Values estimated by a neural network for possibly hypothetical materials (not calculations)

HfSi (Pnma), neutral Si vacancy, Si-rich
functional: ML-r2SCAN
energy of formation: 2.83 eV

Ga5Ag5Te4Se6 (P-3), neutral Ag vacancy, Ag-rich
functional: ML-r²SCAN+rVV10
energy of formation: 0.37 eV

monoclinic Cd3Nb2O8 (C2/c), neutral V_O defect, O-rich conditions
functional: ML-r2SCAN
energy of formation: 4.27 eV

SrZn2Ge2 (I4/mmm), neutral Sr vacancy, Sr-rich
functional: ML-r2SCAN
energy of formation: 2.56 eV

rhombohedral Ag8ZrTe6 (R-3), neutral V_Ag defect, Ag-rich conditions
functional: ML-r²SCAN+rVV10
energy of formation: 0.11 eV

orthorhombic HfTe (Cmcm), neutral V_Hf defect, Hf-rich conditions
functional: ML-r2SCAN
energy of formation: 0.78 eV

rhombohedral MnBiSe3 (R-3), neutral V_Se defect, Se-rich conditions
functional: ML-HSE06+D3
energy of formation: 1.15 eV

AgNbSe3 (R3c), neutral Se vacancy, Se-rich
functional: ML-PBEsol
energy of formation: 1.61 eV

tetragonal BeGeB2 (P42/mmc), neutral V_Ge defect, Ge-rich conditions
functional: ML-r2SCAN
energy of formation: 1.72 eV

MnPd3 (I4/mmm), neutral Pd vacancy, Pd-rich
functional: ML-r2SCAN
energy of formation: 1.41 eV

CoCl2·H2O (Pna21), neutral O vacancy, O-rich
functional: ML-r2SCAN
energy of formation: 3.58 eV

Ca6B7O16 (I-43d), neutral O vacancy, O-rich
functional: ML-r2SCAN
energy of formation: 5.28 eV

tetragonal Te2Ru3SeO2 (I-42m), neutral V_Se defect, Se-rich conditions
functional: ML-r2SCAN
energy of formation: 3.17 eV

SrNiAs (P-6m2), neutral Sr vacancy, Sr-rich
functional: ML-r²SCAN+rVV10
energy of formation: 3.95 eV

hexagonal Ga2BiP3O12 (P63/m), neutral V_O defect, O-rich conditions
functional: ML-r²SCAN+U
energy of formation: 4.73 eV

triclinic Cs4BeSc3Ti3O12(AsO4) (P1), neutral V_O defect, O-rich conditions
functional: ML-r2SCAN
energy of formation: 2.15 eV

triclinic La4Ga3Cu5Se8S5 (P-1), neutral V_Se defect, Se-rich conditions
functional: ML-r2SCAN
energy of formation: 2.69 eV

Sc2ZnSiSe4 (P-3m1), neutral Se vacancy, Se-rich
functional: ML-HSE06
energy of formation: 3.35 eV

tetragonal Zr5Hg2In (I4/mmm), neutral V_In defect, In-rich conditions
functional: ML-r2SCAN
energy of formation: 3.41 eV

AgIn5Hf2(LaO3)8 (P-1), neutral O vacancy, O-rich
functional: ML-r2SCAN
energy of formation: 4.20 eV

orthorhombic indium niobate (InNbO4) (Cmcm), neutral V_In defect, In-rich conditions
functional: ML-r²SCAN+U
energy of formation: 9.98 eV

BaY2TiO6 (Cmc21), neutral Ti vacancy, Ti-rich
functional: ML-r2SCAN
energy of formation: 13.79 eV

monoclinic CaLa5Fe6 (C2/m), neutral V_Ca defect, Ca-rich conditions
functional: ML-r2SCAN
energy of formation: 1.43 eV

orthorhombic CeIrSi2 (Cmcm), neutral V_Si defect, Si-rich conditions
functional: ML-r2SCAN
energy of formation: 2.07 eV